Estimates, from a fitted model

# ML-estimated index of refraction
Ni₂Zn₃GeF₁₄ | 1.49
RbCdBi₃O₆ | 2.21
As₂S₄O₁₁ | 1.74
Hf₄Bi₂CN₆ | 3.12
Al₄PrH₃O₉ | 1.77
Sr₆BeGeN₆ | 2.32
Ca₅SiCl₆O₄ [C2/c] | 1.72
Zr₀.₈Y₀.₂O₁.₈₉₃ | 2.13
MnS₂O₆F₂ | 1.50
Pb₆Al₂Nb₂Dy₆O₂₉ | 2.25
FeAlSr₂AsO₃ | 2.82
(NH4)2PdF6 | 1.49
RbSr2I5 | 1.80
Br₄N₄ | 1.95
MoY₃O₆Br₃ | 2.04
V₂Ga₂Te₄WO₁₉ | 2.19